Surrogate-model predictions

Task: estimate the ML-HSE06 result for a pair made of an O atom occupying a N lattice site and a Sn atom occupying a B lattice site in cubic BN (space group F-43m).
Answer: binding energy Eb (neutral pair from neutral constituents, positive if bound) 3.64 eV